Estimates, from a fitted model

For each compound: ML-estimated Debye temperature [K]; ML-estimated enthalpy of formation [eV/atom]
Ta₀.₅₄Ti₂.₄₆Al₀.₇₇C₂ = 660 -0.9
Sr₀.₉₈₅Ba₀.₀₀₆₆Zn₀.₀₀₀₄CrS₂.₉₁ = 330 -1.5
Na₀.₇₁La₀.₂₉Pb₃ = 120 -0.24
Ca₂Sb₃Pt = 230 -0.9
cubic ScPt₂Co (Im3̄m, cubic) = 310 -0.77
Mn₃.₃Re₁.₇Si₃ = 430 -0.35
CdZrSb₂Ni₂ = 280 -0.55
La₃Al₂Cu₂N₃ = 350 -1.0
Nd₀.₃₃Tb₀.₆₇ = 160 -0.06
Pr₃P₄Pd₄ = 280 -1.2
cubic NaPd₂ (Fd3̄m, cubic) = 270 -0.20
SiAs2S4 (P21/c) = 200 -0.39
Al₂Se = 340 -0.50
ErPd₂Se = 200 -1.1
ScPt2Ge = 250 -1.0
monoclinic SrNi₂Bi₂ (P2₁/m, monoclinic) = 170 -0.37
ErCu₂Si₂ = 400 -0.57
monoclinic InCu₂Te₃ (Cc, monoclinic) = 190 -0.27
EuGaNi₂ = 250 -0.43
Pd2ScSi2Ta = 390 -0.9
SrNi₂ = 250 -0.09
CrSiRh = 470 -0.56
tetragonal LaPd₂P₁.₇Ga₀.₃ (I4/mmm, tetragonal) = 300 -1.0
Ru₃P₄ = 540 -0.59